Surrogate-model predictions

{"formula": "HoS(100) (Fm-3m) deposited on Cu(111) (Fm-3m)", "xc": "ML-predicted r2SCAN+rVV10", "interface separation energy [J/m²]": 1.73}
{"formula": "CaMoO4(001) (I41/a) deposited on MgTe2(100) (Pa-3)", "xc": "ML-predicted r2SCAN+rVV10", "interface separation energy [J/m²]": 0.34}
{"formula": "P63/mmc Ta2GaC(0001) on R-3m Y2C(0001)", "xc": "ML-predicted r2SCAN+rVV10", "interface separation energy [J/m²]": 3.17}
{"formula": "Pnma CaMnO3(010) on Pnma SrGd2O4(001)", "xc": "ML-predicted r2SCAN+rVV10", "interface separation energy [J/m²]": 1.63}